{"formula": "trigonal In2Co3Y", "sg": "P-3m1, no. 164", "xc": "ML-DFT-r2SCAN", "estimated bandgap energy [eV]": 0.00}